Crystal  Space group  Case  Method  Predicted surface electronic gap [eV]
CrCoY2O6  P21/c  (0 0 1) facet  ML-r2SCAN+U  1.3
CdBaP2O7  P-1  (1 2 -1) facet  ML-r²SCAN  4.1
NaSr3RuO6  R-3c  (10-11) surface  ML-r²SCAN  1.0
ZnTe  P3221  (10-12) facet  ML-r2SCAN+rVV10  1.2
Zn4TeSe3  P-43m  (210) surface  ML-r2SCAN+rVV10  1.1
LaTlTeSe  P63/mmc  (10-13) facet  ML-r²SCAN  1.3
SnIn2MgSb4  I-42m  (1 1 1) facet  ML-r2SCAN+rVV10  0.3
Ba2GeSb2  P21/c  (0 0 1) facet  ML-r2SCAN+rVV10  0.5